formula; space group; theory; resistivity ρ at 300 K [μΩ·cm]
Th2LiSi3N4; P-4m2, no. 115; ML-r²SCAN; 25.7
PtAg; P63/mmc; ML-PBEsol + spin-orbit coupling; 4.46